Estimates for ideal, clean interfaces

crystal & theory & remark & work of separation [J/m²] \\
\hline
ZrH$_{2}$ (101) on V$_{3}$B$_{4}$ (001) & ML-predicted r²SCAN+rVV10 & - & 3.73 \\
Pm-3m YZn(100) on R-3m NaLuS2(0001) & ML-predicted r²SCAN+rVV10 & this method failed a lab check: work of separation & 0.65 \\
YNi$_{2}$ (111) on Dy (0001) & ML-predicted r²SCAN+rVV10 & - & 2.8 \\
ScPt$_{3}$ (100) on TiB$_{2}$ (10-11) & ML-predicted r²SCAN+rVV10 & - & 4.18 \\
TiAl$_{3}$ (001) on PbI$_{2}$ (0001) & ML-predicted r²SCAN+rVV10 & this method failed a lab check: work of separation & 0.76 \\
TaRu (101) on Os (10-10) & ML-predicted r²SCAN+rVV10 & - & 5.95 \\
KTaO$_{3}$ (110) on CsPbCl$_{3}$ (110) & ML-predicted r²SCAN+rVV10 & - & 0.7 \\
Pd$_{3}$B (110) on PdHg (101) & ML-predicted r²SCAN+rVV10 & - & 2.66 \\
Ti$_{2}$Se (010) on tetragonal MoO$_{2}$ (101) & ML-predicted r²SCAN+rVV10 & - & 2.68 \\
Re (10-11) on Ti$_{2}$AlC (0001) & ML-predicted r²SCAN+rVV10 & - & 5.75 \\
HoS (100) on HfTe$_{5}$ (010) & ML-predicted r²SCAN+rVV10 & - & 0.71 \\
LaTe (100) on Ta$_{3}$Al$_{2}$C (100) & ML-predicted r²SCAN+rVV10 & - & 1.88 \\
Ta-terminated TaN (10−12) (tungsten carbide type)/Pt$_{3}$Sn (111) interface & ML-predicted r²SCAN+rVV10 & this method has passed no lab check, and failed one on pairs that react & 4.46 \\
CrB (010) on As$_{2}$S$_{3}$ (010) & ML-predicted r²SCAN+rVV10 & this method failed a lab check: work of separation & 2.71 \\
CoSi (100) on ZnGa$_{2}$Te$_{4}$ (100) & ML-predicted r²SCAN+rVV10 & this method failed a lab check: work of separation & 0.96 \\
TiAl$_{3}$ (112) on LaRh$_{2}$ (110) & ML-predicted r²SCAN+rVV10 & - & 3.52 \\
TiRu (110) on AgInSe$_{2}$ (101) & ML-predicted r²SCAN+rVV10 & this method failed a lab check: work of separation & 2.39 \\
Fm-3m Cs2TeBr6(100) on Pa-3 FeS2(100) & ML-predicted r²SCAN+rVV10 & - & 0.26 \\
ThGe (100) on CaGeN$_{2}$ (001) & ML-predicted r²SCAN+rVV10 & this method failed a lab check: work of separation & 1.93 \\
TiAl$_{3}$ (101) on SrO (100) & ML-predicted r²SCAN+rVV10 & this method failed a lab check: work of separation & 1.53 \\
Ta$_{2}$N (11-2-1) on GaGeTe (0001) & ML-predicted r²SCAN+rVV10 & this method failed a lab check: work of separation & 1.05 \\
rhombohedral MoB2-type MoB$_{2}$ (01−12)/Sc (0001) interface & ML-predicted r²SCAN+rVV10 & this method has passed no lab check, and failed one on pairs that react & 4.16 \\
Cmcm TaB(111) on C2/c Cu6Sn5(001) & ML-predicted r²SCAN+rVV10 & - & 3 \\
RuAl (100) on FeSi (110) & ML-predicted r²SCAN+rVV10 & this method failed a lab check: work of separation & 5.57 \\